ML-r²SCAN gives Cs2Fr2SeCl2 [No. 146] a predicted band gap of 2.24 eV.

ML-r²SCAN predicts that Y2Nb4Sn2BiC3 [Pm] has a predicted band gap of 0.00 eV.

ML-r²SCAN gives Ta2Pd9Cu [I4/mmm] a predicted band gap of 0.00 eV.

ML-r²SCAN gives Ru2InCa3 [No. 123] a predicted band gap of 0.00 eV.

ML-r2SCAN+rVV10 predicts that CuLi3I4 [No. 121] has a predicted band gap of 3.31 eV.

ML-r²SCAN gives IrAuFe2O6 [No. 15] a predicted band gap of 0.11 eV.

ML-r²SCAN predicts that elpasolite InNaK2F6 has a predicted band gap of 6.44 eV.

ML-r²SCAN predicts that Ca5La2S8 [Immm] has a predicted band gap of 2.28 eV.